Estimates, from a fitted model

Each compound, then its ML-estimated transverse sound velocity [m/s]
Ni4Sb10.1Sn1.9: 2316
FeO6TeY: 3596
CdNi2Sb2Ti (space group F-43m): 2469
ErSe3Yb: 2029
Cu2Ga0.02Ge0.98Se3: 2063
Mg0.96Al0.04B2: 6915
Mg0.024Mn0.056Al1.99Zn0.74Fe0.18O4: 4770
BeBi2Si: 2090
HfHgS3: 1816
SiB0.0147P0.0003C1.017: 7628
BiK3O7Si2: 2659
RhSbSe: 2820
Zr0.8Ge0.2O2: 3459
Br3F20MgRb3: 1588
F2 (space group P6_3/mmc): 1396
Cl7NaSr3: 2202
Fe4SnTi: 2890
Cd0.04Zn1.96GeH2Se5 (space group Imm2): 1959
Ga0.33In0.67N: 3294
Au0.99Ag0.01: 1197
Ga0.9In0.1As0.94: 2828
Ba0.92Ni4Sb9.7Sn2.3 (space group Im-3): 2384
BaFeNiP2 (space group I4/mmm): 2913
Zr0.6Ti0.4CoSb (space group F-43m): 3158